Estimated by a model fitted to DFT

| compound | functional | remark | result |
|---|---|---|---|
| tetragonal Zr₃Ge (100)/cubic ZnS (110) junction | estimated r2SCAN+rVV10 | this method failed a lab check: work of separation | work of interfacial separation 2.2 J/m² |
| tetragonal Ta₂Si (112)/cubic Ag (111) junction | estimated r2SCAN+rVV10 | - | work of interfacial separation 2.6 J/m² |
| Ni (001) in contact with V-terminated V₃Si (111) | estimated r2SCAN+rVV10 | this method has passed no lab check, and failed one on pairs that react | work of separation (WoS) 4.8 J/m² |
| cubic FeNi₃ (110)/monoclinic Pd₅B₂ (100) junction | estimated r2SCAN+rVV10 | - | work of interfacial separation 3.6 J/m² |
| cubic NaH (100)/trigonal Rb₂PtC₂ (101̄0) junction | estimated r2SCAN+rVV10 | - | work of interfacial separation 0.2 J/m² |
| tetragonal CoSn₂ (101)/cubic Al (100) junction | estimated r2SCAN+rVV10 | - | work of interfacial separation 1.5 J/m² |
| monoclinic ZrTe₃ (101̄)/W (110) [Im3̄m] junction | estimated r2SCAN+rVV10 | - | work of interfacial separation 2.4 J/m² |
| cubic SrMg (110)/orthorhombic GdAlO₃ (001) junction | estimated r2SCAN+rVV10 | this method failed a lab check: work of separation | work of interfacial separation 1 J/m² |
| cubic Co (100)/tetragonal BaSrTi₂O₆ (110) [perovskite (100)] junction | estimated r2SCAN+rVV10 | this method failed a lab check: work of separation | work of interfacial separation 2.1 J/m² |
| hexagonal PtSb (101̄0)/monoclinic NbSb₂ (001) junction | estimated r2SCAN+rVV10 | - | work of interfacial separation 1.8 J/m² |
| cubic NbRh₃ (100)/hexagonal AuSn (0001) junction | estimated r2SCAN+rVV10 | - | work of interfacial separation 3.4 J/m² |
| orthorhombic Ti₆Ge₅ (010)/cubic TbMg (100) junction | estimated r2SCAN+rVV10 | - | work of interfacial separation 2.7 J/m² |